Surrogate-model predictions

estimated r2SCAN+rVV10 predicts that Ca(111) on B-ended ScB2(11−21) (aluminium diboride structure) (remark: this method has passed no lab check, and failed one on pairs that react) has a separation work of 2.64 J m-2.
estimated r2SCAN+rVV10 predicts that Nb$_3$Pt(111) on top of yttrium dihydride (111) has an ideal work of separation (W$_{sep}$) of 2.72 J m-2.